C14H16N2OPd (P-1) by ML-r2SCAN+rVV10 → electron effective mass m* 7.1 m_e
rhombohedral Bi2Ca3Se6 (No. 166) by ML-r2SCAN+rVV10 → electron effective mass m* 0.31 m_e
Li2SrGeSe4 (I-42m) by ML-r2SCAN, without spin-orbit coupling, over all directions → electron effective mass m* 0.41 m_e
orthorhombic Zn3SbIBrF (No. 57) by ML-HSE06 with spin-orbit coupling where it matters → electron effective mass m* 0.243 m_e